A machine-learned model estimated all of the following values to approximate the stated functional; they are not calculations or measurements. Some random noise has been added.

In the case of Sn(100) on Sc-ended aluminium diboride-type ScB2(0001) with S at a dose of 5.4e14 cm^-2 between them (remark: not checked against measurements), the relaxed separation energy per unit area from estimated r2SCAN is about 0.29 J/m2.
Evaluating the work of separation (relaxed, with the impurity staying on whichever surface gives the lower energy) for Ag(111) bonded to Mo5Si3(101) (W5Si3 structure) with N at 13.5 atoms per nm² in between (remark: this method has passed no lab check, and failed one on pairs that react) with estimated r2SCAN+rVV10 gives about 0.47 J/m².
The estimated r2SCAN data give the separation energy per unit area (after relaxation, impurity kept on the side that minimizes the energy) for the interface between NiAl(110) and N-ended ε-Fe2N-type Ta2N(-12-11) containing 13.7 F atoms per square nanometre (remark: not checked against measurements) as 0.2 J/m2.
The film-substrate work of separation (including relaxation, with the impurity remaining on the surface where it is more stable) obtained with estimated r2SCAN+rVV10 for an interface holding H at an areal density of 10.8 nm^-2 between Sn(100) and Sc-ended aluminium diboride-type ScB2(0001) (remark: this method has passed no lab check, and failed one on pairs that react) is 1.24 J/m².
For the relaxed interfacial work of separation of Au(111) bonded to rutile-type IrO2(110) with F at an areal density of 13.3 nm^-2 in between (remark: this method has passed no lab check, and failed one on pairs that react), estimated r2SCAN+rVV10 yields about 2.2 J/m2.
In this work, the film-substrate work of separation (including relaxation, with the impurity remaining on the surface where it is more stable) for a film of Ag(111) on SiO2(101) (α-cristobalite structure) with 1.3e15 atoms/cm² of B at the interface (remark: not checked against measurements) at the estimated r2SCAN level is 0.21 J/m².
The separation energy per unit area (after relaxation, impurity kept on the side that minimizes the energy) that estimated r2SCAN+rVV10 assigns to Ag(111) deposited over 4.7 atoms of S per square nanometre on rhenium diboride-type ReB2(11-20) (remark: this method has passed no lab check, and failed one on pairs that react) is 1.0 J/m2.
For Al3Sc(111) deposited over Si at 0.55 monolayer coverage on rhombohedral trifluoride-type AlF3(01-12) (remark: this method failed a lab check: a work of adhesion's change between two substrates), the estimated r2SCAN+rVV10 relaxed work of separation (impurity left on the energetically preferred surface) is 0.5 J/m².
At the estimated r2SCAN level, the work of adhesion (energy per area to part the interface into relaxed surfaces, leaving the impurity where the energy is lower) for the Cu(111)-on-Ga2O3(100) (β-gallia structure) interface carrying a sheet density of 7.6e14 O atoms per cm² (remark: not checked against measurements) is 0.75 J/m².
Entry for a film of Ni(001) on ZrO2(101) (tetragonal zirconia structure) with 7.7 atoms/nm² of H at the interface (remark: not checked against measurements): estimated r2SCAN relaxed film-substrate work of separation = 0.7 J/m2.
The estimated r2SCAN functional places the separation energy per unit area (after relaxation, impurity kept on the side that minimizes the energy) for the In(101)/tetragonal zirconia-type HfO2(101) boundary decorated with Ti at 5.4 atoms per nm² (remark: not checked against measurements) at 0.8 J/m².
In this work, the relaxed work of separation for the Pt(111)/monoclinic tungsten trioxide-type WO3(001) boundary decorated with an amount of N equivalent to 1/2 ML (remark: this method failed a lab check: a work of adhesion's change between two substrates) at the estimated r2SCAN+rVV10 level is 0.2 J/m2.
Method: estimated r2SCAN+rVV10; property: relaxed work of separation (impurity left on the energetically preferred surface); structure: a layer of Pt(111) on a substrate of SiO2(101) (α-cristobalite structure) with 7.3e14 C atoms per square centimetre sandwiched between them (remark: this method failed a lab check: a work of adhesion's change between two substrates); value: 0.3 J/m².
Based on estimated r2SCAN, the interfacial work of separation (both surfaces relaxed, impurity retained by the one that binds it more strongly) for the Au(001)-on-YF3(111) (β-YF3 structure) interface carrying 1.2e15 Cr atoms per square centimetre (remark: not checked against measurements) is estimated at about 0.7 J/m².
This section concerns the Be(0001)/B-ended aluminium diboride-type TaB2(0001) interface after the addition of an amount of Cl equivalent to 0.38 ML (remark: not checked against measurements), whose work of separation (relaxed separated slabs minus the joined interface, per unit area, with the impurity on its preferred side) in estimated r2SCAN is about 0.04 J/m².
Using estimated r2SCAN+rVV10, we find that the work of separation (relaxed separated slabs minus the joined interface, per unit area, with the impurity on its preferred side) for Ag(001) bonded to W-ended tungsten carbide-type WC(0001) with 8.0e14 O atoms per square centimetre in between (remark: this method has passed no lab check, and failed one on pairs that react) is 1.03 J/m².
The short answer is that the estimated r2SCAN relaxed work of separation (cost per unit area of detaching the film, with the impurity on the more favourable face) for the Mo(110)-on-LaScO3(010) (orthorhombic perovskite structure) interface carrying 13.8 atoms of N per square nanometre (remark: not checked against measurements) is about 0.6 J/m2.
